Estimates, from a fitted model

# ML-estimated Vickers hardness [GPa]; ML-estimated enthalpy of formation [eV/atom]
SrPt 2.09 -0.76
CuSbPbS0.62Se2.38 1.14 -0.35
Cs2As3 1.47 -0.52
Si2CO 15.5 -1.1
NdB2 (P6/mmm) 11.5 -0.60
Mg21Ge25 (R-3c) 3.32 -0.20
ScRh3B0.82C0.18 9.4 -0.73
Cs4Si24 6.2 -0.07